In0.125Al0.1875Ga0.6875P–GaP0.875As0.125 heterointerface, strained to GaAs0.3125P0.6875 (001); ML-HSE06+SOC (remark: this method failed a lab check); VBO (first layer − the second layer) -0.20 eV
Zn0.875Mg0.125Se0.6875Te0.3125/InP on InP(110); ML-HSE06+SOC (remark: this method failed a lab check); VBO (first layer − the second layer) -0.12 eV
CdSe–Ga0.875In0.125As heterointerface, strained to GaAs (001); ML-HSE06+SOC (remark: this method failed a lab check); VBO (first layer − the second layer) -0.63 eV
GaAs–GaP heterointerface, strained to GaAs (001); ML-HSE06+SOC (remark: this method failed a lab check); VBO (first layer − the second layer) 0.28 eV
In0.5Al0.125Ga0.375Sb–Al0.9375Ga0.0625As0.1875Sb0.8125 heterointerface, strained to InP (001); ML-HSE06+SOC (remark: this method failed a lab check); VBO (first layer − the second layer) 0.69 eV
In0.0625Al0.125Ga0.8125As0.3125Sb0.6875–InSb0.1875P0.8125 heterointerface, strained to InP (001); ML-HSE06+SOC (remark: this method failed a lab check); VBO (first layer − the second layer) 0.52 eV
Al0.5625Ga0.4375As0.4375Sb0.5625–Hg0.25Cd0.1875Mg0.5625S0.75Te0.25 heterointerface, strained to AlSb (110); ML-HSE06+SOC (remark: this method failed a lab check); VBO (first layer − the second layer) 1.09 eV
Ge0.75Si0.25–GaSb0.5P0.5 heterointerface, strained to Ge (001); ML-HSE06+SOC (remark: this method failed a lab check); VBO (first layer − the second layer) 0.03 eV
Ga0.625Al0.375As–In0.375Ga0.625As0.0625P0.9375 heterointerface, strained to In0.1875Al0.8125P (001); ML-HSE06+SOC (remark: this method failed a lab check); VBO (first layer − the second layer) 0.26 eV
InP–Al0.5625Ga0.4375As0.4375Sb0.5625 heterointerface, strained to InP (001); ML-HSE06+SOC (remark: this method failed a lab check); VBO (first layer − the second layer) -0.67 eV
Ge0.375Si0.625–Al0.5In0.5P heterointerface, strained to GaAs (110); ML-HSE06+SOC (remark: this method failed a lab check); VBO (first layer − the second layer) 0.88 eV
Ge0.75Si0.25–Ge0.3125Si0.6875 heterointerface, strained to Si (001); ML-HSE06+SOC (remark: this method failed a lab check); VBO (first layer − the second layer) 0.46 eV
Si0.375Ge0.625/Si0.25Ge0.75 on Si(001); ML-HSE06+SOC (remark: this method failed a lab check); VBO (first layer − the second layer) -0.13 eV
In0.125Al0.0625Ga0.8125Sb–Al0.875Ga0.125As0.125Sb0.875 heterointerface, strained to AlSb (001); ML-HSE06+SOC (remark: this method failed a lab check); VBO (first layer − the second layer) 0.41 eV
In0.875Al0.125As0.5625P0.4375–Ga0.125Al0.875Sb heterointerface, strained to InP (110); ML-HSE06+SOC (remark: this method failed a lab check); VBO (first layer − the second layer) -0.75 eV
Ge–In0.5Ga0.5As0.875P0.125 heterointerface, strained to In0.25Al0.75As (001); ML-HSE06+SOC (remark: this method failed a lab check); VBO (first layer − the second layer) 0.58 eV